Machine-learning estimates, not calculations

* Ni(001)/orthorhombic perovskite-structured LaGaO3(100): ML-estimated r2SCAN+rVV10 (remark: this method failed a lab check: a work of adhesion's change between two substrates) interfacial cleavage energy 1.78 J/m²
* P-31m Ta2N(0001) on P3121 IrGe4(0001): ML-estimated r2SCAN+rVV10 work of separation (WoS) 4.33 J/m²
* tetragonal Nb5Si3(101)/orthorhombic MgTi2O5(001) junction: ML-estimated r2SCAN+rVV10 (remark: this method failed a lab check: work of separation) work of separation (WoS) 2.26 J/m²
* tetragonal Cr5B3(001)/cubic BaSnO3(110) junction: ML-estimated r2SCAN+rVV10 (remark: this method failed a lab check: work of separation) work of separation (WoS) 3.44 J/m²
* brownmillerite Ba2In2O5(100)/sulvanite-type Cu3TaTe4(100) junction: ML-estimated r2SCAN+rVV10 work of separation (WoS) 1.1 J/m²
* monoclinic TaSe3(001)/hexagonal NiSb(0001) junction: ML-estimated r2SCAN+rVV10 work of separation (WoS) 1.85 J/m²
* monoclinic Ni3Sn4(100)/rhombohedral Ba2NF(10-14) junction: ML-estimated r2SCAN+rVV10 (remark: this method failed a lab check: work of separation) work of separation (WoS) 1.79 J/m²
* tetragonal Ti5Se4(110)/orthorhombic PdGe(101) junction: ML-estimated r2SCAN+rVV10 work of separation (WoS) 1.5 J/m²
* α-Ti3AlC2(0001)/cubic LaRh2(110) junction: ML-estimated r2SCAN+rVV10 work of separation (WoS) 4.15 J/m²
* orthorhombic K2S3(100)/tetragonal La2O2Te(101) junction: ML-estimated r2SCAN+rVV10 work of separation (WoS) 0.44 J/m²
* hexagonal Ti(10-10)/orthorhombic Co2Si(100) junction: ML-estimated r2SCAN+rVV10 work of separation (WoS) 6.07 J/m²
* P63/mmc Co(10-10) on Fddd TiSi2(111): ML-estimated r2SCAN+rVV10 work of separation (WoS) 3.36 J/m²
* rhombohedral Ti5Al2C3(0001)/CsCl-type TmTl(111) junction: ML-estimated r2SCAN+rVV10 work of separation (WoS) 2.93 J/m²
* tetragonal ZrH2(101)/cubic NiAl(110) junction: ML-estimated r2SCAN+rVV10 work of separation (WoS) 2.46 J/m²
* P63/mmc PdTe(10-10) on P4/nmm LaCuOSe(102): ML-estimated r2SCAN+rVV10 (remark: this method failed a lab check: work of separation) work of separation (WoS) 0.56 J/m²
* tetragonal TiAl(110)/C15 ZrW2(110) junction: ML-estimated r2SCAN+rVV10 work of separation (WoS) 4.07 J/m²